Values estimated by a neural network for possibly hypothetical materials (not calculations)

[ML-r2SCAN with HSE06 band edges] WN₂ (Fd3̄m), Hᵢ (remark: further charges may be stable): E(1+/0) - E_VBM = 1.40 eV
[ML-HSE06] Y4Hf3O12 (P-1), Nb on Hf's site (remark: further charges may be stable): E(1+/0) - E_VBM = 3.94 eV
[ML-DD-RSH-CAM] Nb4Co5Sb5 (I-4), Sb vacancy (remark: further charges may be stable): E(1+/0) - E_VBM = 0.78 eV
[ML-r2SCAN+rVV10 with HSE06 band edges] BaGa₂Se₄ (Cc), Va_Se (remark: further charges may be stable): E(1+/0) - E_VBM = 1.05 eV
[ML-HSE06] InN (P6₃mc), Hᵢ (remark: further charges may be stable): E(1+/0) - E_VBM = 0.63 eV
[ML-r2SCAN with HSE06 band edges] ordered BeGe₀.₅Si₀.₅P₂ (I4̄), S_Si (remark: further charges may be stable): E(1+/0) - E_VBM = 0.97 eV
[ML-HSE06] GaAs (P6₃mc), Se_As (remark: further charges may be stable): E(1+/0) - E_VBM = 1.34 eV
[ML-HSE06] CdSnP₂ (Pna2₁), Va_P (remark: further charges may be stable): E(1+/0) - E_VBM = 0.63 eV
[ML-r2SCAN with HSE06 band edges] Hf₂ZnCuF₁₂ (Cmcm), Fᵢ (remark: further charges may be stable): E(1+/0) - E_VBM = 0.72 eV
[ML-HSE06] Ac2O3 (Pbcn), N on O's site (remark: further charges may be stable): E(1+/0) - E_VBM = 1.62 eV
[ML-r2SCAN with HSE06 band edges] BiVO₄ (I4₁/a), F_O (remark: further charges may be stable): E(1+/0) - E_VBM = 2.15 eV
[ML-DD-RSH-CAM] C₁₆H₁₉OP (Pc), Se_P (remark: further charges may be stable): E(1+/0) - E_VBM = 2.77 eV
[ML-r2SCAN with HSE06 band edges] ZnO (F-43m), Ag on Zn's site (remark: further charges may be stable): E(1+/0) - E_VBM = 0.63 eV
[ML-HSE06] SrZn₂O₃ (Immm), Co_Zn (remark: further charges may be stable): E(1+/0) - E_VBM = 1.13 eV
[ML-HSE06] P₂S₃ (C2/m), P_S (remark: further charges may be stable): E(1+/0) - E_VBM = 0.61 eV
[ML-HSE06] PtS (P4₂/m), Br_S (remark: further charges may be stable): E(1+/0) - E_VBM = 1.22 eV
[ML-r2SCAN with HSE06 band edges] nordenskiöldine (CaSn(BO₃)₂), Va_B (remark: further charges may be stable): E(1+/0) - E_VBM = 2.60 eV
[ML-r2SCAN with HSE06 band edges] Si₂ON₂ (Cmc2₁), P_Si (remark: further charges may be stable): E(1+/0) - E_VBM = 4.90 eV
[ML-r2SCAN with HSE06 band edges] Sr₃Sc₂O₆ (I4/mmm), La_Sr (remark: further charges may be stable): E(1+/0) - E_VBM = 3.74 eV
[ML-r2SCAN+rVV10 with HSE06 band edges] As₂Te₂Se (R3̄m), Te_As (remark: further charges may be stable): E(1+/0) - E_VBM = 0.71 eV
[ML-DD-RSH-CAM] Ra₄Nb₂TeO₁₂ (R3m), Va_Nb (remark: further charges may be stable): E(1+/0) - E_VBM = 1.34 eV
[ML-r2SCAN with HSE06 band edges] SrMg₂O₃ (P3̄m1), Br_O (remark: further charges may be stable): E(1+/0) - E_VBM = 5.07 eV
[ML-DD-RSH-CAM] GeSi₆C₇ (P6₃), Va_Ge (remark: further charges may be stable): E(1+/0) - E_VBM = 1.40 eV
[ML-r2SCAN+rVV10 with HSE06 band edges] BiSb₃S₆ (R3m), S_Sb (remark: further charges may be stable): E(1+/0) - E_VBM = 0.42 eV
[ML-r2SCAN with HSE06 band edges] SrCdB2O5 (C2/c), interstitial Sr (remark: further charges may be stable): E(1+/0) - E_VBM = 4.17 eV
[ML-HSE06] BiSnSbO₆ (P3̄1c), Te_Sb (remark: further charges may be stable): E(1+/0) - E_VBM = 2.70 eV
[ML-r2SCAN with HSE06 band edges] OsS₂ (Pnnm), Br_S (remark: further charges may be stable): E(1+/0) - E_VBM = 1.34 eV
[ML-r2SCAN with HSE06 band edges] MgPdF₆ (R3̄), S_F (remark: further charges may be stable): E(1+/0) - E_VBM = 2.08 eV
[ML-DD-RSH-CAM] Ta₈TiMn₃O₂₈ (I4̄), Va_O (remark: further charges may be stable): E(1+/0) - E_VBM = 3.43 eV
[ML-r2SCAN+rVV10 with HSE06 band edges] ZrSe₃ (P2₁/m), Cl_Se (remark: further charges may be stable): E(1+/0) - E_VBM = 1.00 eV
[ML-r2SCAN+rVV10 with HSE06 band edges] BaHfSeS₂ (Pnma), Va_S (remark: further charges may be stable): E(1+/0) - E_VBM = 1.77 eV
[ML-DD-RSH-CAM] AgMg₂InSe₄ (I4̄2m), Ni_Mg (remark: further charges may be stable): E(1+/0) - E_VBM = 0.69 eV